monoclinic ZnP2 in C2/c, Si incorporated on the P sublattice (Si_P) / an ML model of the study of a defect (r²SCAN, against HSE06's band edges) (remark: further charges may be stable) / ΔE_f of the defect at midgap under optimal growth conditions for its formation: 1.3 eV
sinoite (Si2ON2), B incorporated on the Si sublattice (B_Si) / an ML model of the study of a defect (r²SCAN, against HSE06's band edges) (remark: further charges may be stable) / ΔE_f of the defect at midgap under optimal growth conditions for its formation: 1.6 eV
NiSr2MgSi2O8 in P-3m1, Ni vacancy, in the growth that favours it most / ML-r²SCAN with HSE06 band edges (remark: further charges may be stable) / formation energy ΔE_f with the Fermi level at the center of the bandgap: 0.7 eV
YScO3 in P63cm, Zn on Sc's site, in the growth that favours it most / ML-r²SCAN with HSE06 band edges (remark: further charges may be stable) / formation energy ΔE_f with the Fermi level at the center of the bandgap: 0.1 eV
tetragonal Be2SnGeAs4 in I-4, Sb incorporated on the Sn sublattice (Sb_Sn) / an ML model of the study of a defect (r²SCAN, against HSE06's band edges) (remark: further charges may be stable) / ΔE_f of the defect at midgap under optimal growth conditions for its formation: 0.8 eV
CoAs2 in P21/c, Sn on As's site, in the growth that favours it most / ML-r²SCAN with HSE06 band edges (remark: further charges may be stable) / formation energy ΔE_f with the Fermi level at the center of the bandgap: 0.7 eV
minrecordite CaZn(CO3)2, Cl incorporated on the O sublattice (Cl_O), growth conditions giving the lowest defect formation energy / ML-r²SCAN with HSE06 band edges (remark: further charges may be stable) / formation energy ΔE_f with the Fermi level at the center of the bandgap: 3.0 eV
In3AlAs4 in P-43m, interstitial Rb / an ML model of the study of a defect (r²SCAN+rVV10, against HSE06's band edges) (remark: further charges may be stable) / ΔE_f of the defect at midgap under optimal growth conditions for its formation: 2.9 eV
monoclinic Cs3Ag2GaS4 in P21/c, P incorporated on the S sublattice (P_S), growth conditions giving the lowest defect formation energy / ML-r²SCAN+rVV10 with HSE06 band edges (remark: further charges may be stable) / formation energy ΔE_f with the Fermi level at the center of the bandgap: 1.6 eV
orthorhombic Ba3ScBi3 in Cmce, Mg incorporated on the Sc sublattice (Mg_Sc) / an ML model of the study of a defect (r²SCAN+rVV10, against HSE06's band edges, with one trapped carrier's self-interaction removed) (remark: further charges may be stable) / ΔE_f of the defect at midgap under optimal growth conditions for its formation: 0.3 eV
tetragonal RbInSe2 in I-42d, C incorporated on the Se sublattice (C_Se) / an ML model of the study of a defect (r²SCAN, against HSE06's band edges, with one trapped carrier's self-interaction removed) (remark: further charges may be stable) / ΔE_f of the defect at midgap under optimal growth conditions for its formation: 4.4 eV
olivine-type Ca2SiSe4, Si self-interstitial (Si_i), growth conditions giving the lowest defect formation energy / ML-r²SCAN with HSE06 band edges (remark: further charges may be stable) / formation energy ΔE_f with the Fermi level at the center of the bandgap: 2.9 eV